Surrogate-model predictions for materials that may not exist

Cs6CoBr8 (Fm-3m) by ML-r²SCAN+U => Debye temperature from the first moment of the phonon density of states 144 K
intermetallic Mn3Ti (Immm, orthorhombic) by ML-r2SCAN => spectral position of the reflectivity minimum 459 nm
niobium sulfide (Nb13S24) (P-1, triclinic) by ML-r2SCAN => C12 29 GPa
TiTa2W2B4C3 (P-6m2, hexagonal) by ML-r2SCAN => Poisson ratio 0.19
AgScTe2Se6 (P-31c, trigonal) by ML-r²SCAN+rVV10 and r²SCAN => frequency of the most intense IR-active phonon 135 cm-1
Ta2Cu2Te7Se8O38 (P21, monoclinic) by ML-r2SCAN => C13 20 GPa
magnesium chromium oxide (Mg3Cr4O11) (I4/mmm, tetragonal) by ML-r²SCAN+U => volume 10 Å³ per atom
InGa3Co4Cu6Pd18 (P4/mmm) by ML-r2SCAN (remark: probably metallic, and in good metals electrons carry most of the heat) => κ_ph,min 0.9 W/(m K)
LiTlSn2Cl6 (R3) by ML-r²SCAN+rVV10 => hole effective mass in the ab plane 2.3 m_e
Y3Sb3O2 (P2/m, monoclinic) by ML-r2SCAN => C13 36 GPa
barium calcium silicide (BaCaSi) (P-62m, hexagonal) by ML-r2SCAN => mean ε2 over 800–2500 nm (interband only, no Drude term) 7
BeGeAsP (I212121, orthorhombic), aluminum substitutional on beryllium (Al_Be), growth conditions giving the lowest defect formation energy by ML-r²SCAN with HSE06 band edges (remark: further charges may be stable) => formation energy at the VBM for charge state 0 1.1 eV
Tb2SiTePb2 (P-1, triclinic) by ML-r2SCAN => hyperbolic bandwidth 0.00 eV
AgBiO(TaO4) (Pm) by ML-r2SCAN => real permittivity ε′ at 633 nm 5
Sr4Zn12AgGe6W9 (P21/m, monoclinic) by ML-r2SCAN => σ_abs/V for a small spherical nanoparticle in water at λ = 400–700 nm 11 μm²/μm³
yttrium cobalt carbide (Y2CoC) (Immm, orthorhombic) by ML-r2SCAN => net magnetic moment μ 0.00 μB/atom